Estimates from a network trained on simulations for possibly hypothetical materials (not calculations)

trigonal CaO6Ru2 (P-31m, #162) by ML-PBEsol+U => high-frequency dielectric constant 9
monoclinic Ag2In2S3Te (C2, #5), Si_Ag, growth conditions most conducive to defect formation by ML-r2SCAN with HSE06 band edges (remark: further charges may be stable) => formation energy with the Fermi level at midgap 1.5 eV
monoclinic AuO2Sr (C2/m, #12) by ML-DFT (r2SCAN) (remark: without LO-TO splitting) => highest phonon wavenumber at q = 0 (without LO–TO splitting) 592 1/cm
hexagonal vanadium aluminium carbide (P63/mmc, #194) by ML-DFT (r2SCAN) => average linear thermal expansivity at T = 300 K 7 ppm/K
(10-2) monoclinic HfO12Sn4Zr3 surface (Pc, #7), from the bulk band edges by ML-hybrid DFT (HSE06) => valence band maximum below the vacuum level 5.7 eV
AuSbS3 (Pbcm), F on S's site by ML-hybrid DFT (HSE06) (remark: further charges may be stable) => transition level ε(+/0) measured from the VBM 0.7 eV
amorphous Ta45Si28Al19Y8 oxynitride with 40% N by ML-DFT (r2SCAN) (remark: a learned potential made the glass) => predicted energy gap including band tails 2.6 eV
Gd7SbSc8O16 (R-3m) by ML-DFT (r2SCAN) => predicted VBM–CBM gap 0.0 eV
Tl2BaO4 (P21/m) by ML-DFT (r2SCAN) => predicted VBM–CBM gap 1.1 eV
monoclinic CaCu2S2Se2Si (C2, #5), V_Cu by ML-hybrid DFT (HSE06) (remark: further charges may be stable) => acceptor ionization energy (0/−) 0.1 eV
interface of GaAs0.625P0.375 with In0.125Al0.875As0.6875Sb0.3125, pseudomorphic on GaP(001) by ML-HSE06 with spin–orbit coupling (remark: this method failed a lab check) => CBM of the second layer relative to the first layer -0.6 eV
LuScAlGaS6 (Cm) by ML-DFT (r2SCAN) => average linear thermal expansivity at T = 300 K 8 ppm/K
triclinic Ag2Al2Be3S8Zn (P1, #1) by ML-r2SCAN+rVV10 => elastic shear modulus 37 GPa
monolayer ZrNCl on TiC(100) by ML-r2SCAN+rVV10 with HSE06 band edges (remark: this method failed a lab check) => n-type barrier height 0.2 eV
La3BiO6 (P21/c) by ML-hybrid DFT (HSE06) => predicted VBM–CBM gap 3.9 eV
interface of In0.0625Al0.9375As0.5P0.5 with In0.5Al0.5P, pseudomorphic on GaP(001) by ML-HSE06 with spin–orbit coupling (remark: this method failed a lab check) => CBM of the second layer relative to the first layer 0.1 eV